ML estimates for known or invented materials (not first-principles results):

Q: What does ML-r²SCAN+rVV10 with HSE06 band edges give for tetragonal WSi₂(001) on top of tetragonal AlInP₂(100) [zincblende (110)] (remark: this method failed a lab check)?
A: The electron barrier is 1.03 eV.

Task: estimate the ML-r²SCAN+rVV10 with HSE06 band edges result for P4/nmm ZrSiSe(001) on Fm-3m Ba2MgWO6(111) (remark: this method failed a lab check).
Answer: electron barrier 3.32 eV

Q: What does ML-r²SCAN+rVV10 with HSE06 band edges give for trigonal NiTe₂(0001) on top of cubic BAs(100) (remark: this method failed a lab check)?
A: The electron barrier is 1.39 eV.

Task: estimate the ML-r²SCAN+rVV10 with HSE06 band edges result for MgCu2-type ScNi₂(100) on top of tetragonal Ba₄As₂O(001) (remark: this method failed a lab check).
Answer: electron barrier 0.00 eV

Q: What does ML-r²SCAN+rVV10 with HSE06 band edges give for Fm-3m NiSi2(110) on R-3m BaNiF6(11-20) (remark: this method failed a lab check)?
A: The electron barrier is 0.55 eV.

Q: What does ML-r²SCAN+rVV10 with HSE06 band edges give for tetragonal Nb₃Si₂(100) on top of cubic BAs(110) (remark: this method failed a lab check)?
A: The electron barrier is 1.35 eV.

Q: What does ML-r²SCAN+rVV10 with HSE06 band edges give for cubic YIr₂(100) on top of hexagonal AlN(0001)A (remark: this method failed a lab check)?
A: The electron barrier is 2.91 eV.

Task: estimate the ML-r²SCAN+rVV10 with HSE06 band edges result for cubic CoSi(100) on top of rhombohedral CuGaO₂(011̄2) (remark: this method failed a lab check).
Answer: electron barrier 0.96 eV